Output of a DFT surrogate for known or invented materials

ML-r2SCAN gives NaYAs2O7 [#5] an effective mass (holes) of 4.2 m_0. ML-r²SCAN+rVV10 gives the strontium zinc phosphide Sr2Zn2P3 [#12] an effective mass (holes) of 0.45 m_0.